Estimated by a model fitted to DFT

At the estimated r2SCAN+rVV10 level, monoclinic MoO2(10-1) on Li2O(111) (remark: this method failed a lab check: work of separation) shows a work per unit area to separate the interface into two free surfaces of 0.58 J/m2.

At the estimated r2SCAN+rVV10 level, Nb3B2(100) on Ta2AlC(0001) shows a work per unit area to separate the interface into two free surfaces of 5.22 J/m2.

At the estimated r2SCAN+rVV10 level, Pm-3m YZn(110) on P21/m ZrS3(001) (remark: this method failed a lab check: work of separation) shows a work per unit area to separate the interface into two free surfaces of 2.36 J/m2.

At the estimated r2SCAN+rVV10 level, AlB2-type YSi2(10-11) on YB4(100) shows a work per unit area to separate the interface into two free surfaces of 2.17 J/m2.

At the estimated r2SCAN+rVV10 level, Mo3Ge(100) on Ti5Si4(101) shows a work per unit area to separate the interface into two free surfaces of 4.22 J/m2.

According to estimated r2SCAN+rVV10, Fm-3m Ir(111) on P63/mcm Hf5Si3(0001) has a work per unit area to separate the interface into two free surfaces of 4.88 J/m2.

At the estimated r2SCAN+rVV10 level, W2B(101) on MgPd(100) shows a work per unit area to separate the interface into two free surfaces of 3.85 J/m2.

At the estimated r2SCAN+rVV10 level, Fm-3m Ag(100) on I-42d CdGeAs2(110) (remark: this method failed a lab check: work of separation) shows a work per unit area to separate the interface into two free surfaces of 1.3 J/m2.

At the estimated r2SCAN+rVV10 level, Be(0001) on YI3(0001) (remark: this method failed a lab check: work of separation) shows a work per unit area to separate the interface into two free surfaces of 0.24 J/m2.

According to estimated r2SCAN+rVV10, TaSi2(10-10) on MnF2(110) (remark: this method failed a lab check: work of separation) has a work per unit area to separate the interface into two free surfaces of 1.51 J/m2.

At the estimated r2SCAN+rVV10 level, Zr(0001) on top of zinc blende-structured BN(110) (remark: this method failed its lab check) shows a reversible work per unit area to separate the interface into two free surfaces of 2.7 J/m2.

According to estimated r2SCAN+rVV10, Ir4Si5(100) on Y4C5(100) has a work per unit area to separate the interface into two free surfaces of 2.49 J/m2.

According to estimated r2SCAN+rVV10, Bi2Se3(0001) on SrO(100) has a work per unit area to separate the interface into two free surfaces of 0.4 J/m2.

At the estimated r2SCAN+rVV10 level, Pm-3m Ti3AlN(110) on Fm-3m GeTe(100) (remark: this method failed a lab check: work of separation) shows a work per unit area to separate the interface into two free surfaces of 3.66 J/m2.

At the estimated r2SCAN+rVV10 level, Fm-3m Co(110) on P6/mmm VB2(10-11) shows a work per unit area to separate the interface into two free surfaces of 3.78 J/m2.

At the estimated r2SCAN+rVV10 level, Cmcm ScSi(010) on I-42m Ag2BaGeS4(110) (remark: this method failed a lab check: work of separation) shows a work per unit area to separate the interface into two free surfaces of 1.39 J/m2.

At the estimated r2SCAN+rVV10 level, NaErS2(10-11) on MoO3(100) shows a work per unit area to separate the interface into two free surfaces of 0.56 J/m2.

At the estimated r2SCAN+rVV10 level, TmOI(001) on CaMoO4(001) shows a work per unit area to separate the interface into two free surfaces of 0.3 J/m2.

At the estimated r2SCAN+rVV10 level, bcc W(111) on CuMnAs(001) shows a work per unit area to separate the interface into two free surfaces of 4.29 J/m2.

According to estimated r2SCAN+rVV10, Co2MnSn(100) on FeGa3(101) (remark: this method failed a lab check: work of separation) has a work per unit area to separate the interface into two free surfaces of 3.6 J/m2.

At the estimated r2SCAN+rVV10 level, YbIn(111) on TlCl(110) (remark: this method failed a lab check: work of separation) shows a work per unit area to separate the interface into two free surfaces of 0.88 J/m2.

According to estimated r2SCAN+rVV10, ZrGe2(010) on ThNi2(10-11) has a work per unit area to separate the interface into two free surfaces of 3.02 J/m2.

At the estimated r2SCAN+rVV10 level, LuIr2(111) on rhombohedral InSe(0001) (remark: this method failed a lab check: work of separation) shows a work per unit area to separate the interface into two free surfaces of 1.69 J/m2.

According to estimated r2SCAN+rVV10, InGaN2(010) [wurtzite (10-10)] on KI(100) has a work per unit area to separate the interface into two free surfaces of 0.43 J/m2.

According to estimated r2SCAN+rVV10, F-43m GaSb(100) on R3m RbIO3(11-20) has a work per unit area to separate the interface into two free surfaces of 0.53 J/m2.

According to estimated r2SCAN+rVV10, In(110) on SnO2(100) (remark: this method failed a lab check: work of separation) has a work per unit area to separate the interface into two free surfaces of 1.01 J/m2.

According to estimated r2SCAN+rVV10, AlGaAs2(100) [zincblende (110)] on CaNb2O4(100) has a work per unit area to separate the interface into two free surfaces of 0.97 J/m2.

At the estimated r2SCAN+rVV10 level, R-3m PdCoO2(0001) on Pmc21 AlGaN2(100) [wurtzite (11-20)] (remark: this method failed a lab check: work of separation) shows a work per unit area to separate the interface into two free surfaces of 3.49 J/m2.

According to estimated r2SCAN+rVV10, Cr2O3(10-11) on BaTiF6(01-12) has a work per unit area to separate the interface into two free surfaces of 0.89 J/m2.

At the estimated r2SCAN+rVV10 level, Hf5Ge3(10-11) on LaScO3(111) (remark: this method failed a lab check: work of separation) shows a work per unit area to separate the interface into two free surfaces of 2.2 J/m2.

According to estimated r2SCAN+rVV10, LaGa2(0001) on CaAl4O7(110) (remark: this method failed a lab check: work of separation) has a work per unit area to separate the interface into two free surfaces of 1.91 J/m2.

According to estimated r2SCAN+rVV10, FePt(100) on Nb2O5(100) (remark: this method failed a lab check: work of separation) has a work per unit area to separate the interface into two free surfaces of 1.74 J/m2.